ML-DFT (r2SCAN) gives Nb3Sb in contact with germanium(110) an interfacial energy γ of 0.76 J/m^2.
ML-hybrid DFT (HSE06) predicts that Sn2Ag2TiZr (Pm, No. 6) has an estimated band gap E_g of 0.00 eV.
ML-r2SCAN+rVV10 predicts that In2Te5 (I4/m, No. 87) (remark: without LO-TO splitting) has a highest optical phonon frequency at Γ of 197 1/cm.
ML-r2SCAN+rVV10 predicts that a Bi4Te3(10-14)/SrGa2Te4(010) stack (remark: this method failed a lab check) has a work of interfacial separation of 0.39 J/m^2.
ML-r2SCAN+rVV10 with HSE06 band edges predicts that Ta2GaC(0001)/zinc antimonate (100) (remark: this method failed a lab check) has an n-SBH of -0.57 eV.
ML-r2SCAN with HSE06's shift gives amorphous Hf47Ta39Ti14 oxide (remark: a learned potential made the glass; this method failed a lab check) an estimated E_g (Tauc) of 4.47 eV.
ML-DFT (r2SCAN) predicts that Mn4Sr2Ba9Ge12P22 (P2_1/m, No. 11) has an electronic dielectric permittivity ε_el (r2SCAN meta-GGA) of 10.6.
ML-r2SCAN+rVV10 gives a V3Sb(100)/molybdenum disilicide (001) stack (remark: this method failed a lab check) a work of interfacial separation of 4.00 J/m^2.
ML-DFT (PBEsol) gives Bi2Cd2Ba3Sb2 (C2/m, No. 12) a bulk resistivity at room temperature of 90 μΩ·cm.
ML-r2SCAN+rVV10 with HSE06 band edges gives the Ba4Ta2O9(0001)/KNdTe2(10-14) heterointerface (remark: 4f levels left out) a valence-band offset (Ba4Ta2O9 minus KNdTe2) of -1.88 eV.
ML-DFT (r2SCAN) gives the (11-20) surface of Pt3GeB (P-62m) a surface energy σ of 1.18 J/m^2.
ML-r2SCAN with HSE06's shift predicts that amorphous Al0.74Hf0.26O0.68N0.63 (remark: a learned potential made the glass; this method failed a lab check) has an estimated E_g (Tauc) of 4.00 eV.
ML-DFT (r2SCAN) predicts that the (107) surface of Ba5Ag2O8 (I4/mmm) has an O adsorption energy (r2SCAN) of 2.18 eV.
ML-HSE06 on a learned potential's paths predicts that F migration by the interstitial mechanism in Zn5(BO3)3F (Cm) (charge: -1, path: the easiest) has a diffusion barrier of 0.36 eV.
ML-GW (G₀W₀@HSE06) predicts that C16H8F4I2N4 (P-1) has an estimated band gap E_g of 4.86 eV.
ML-DFT (r2SCAN) gives AlInBa2 (Cm, No. 8) a ħω_p of 1.72 eV.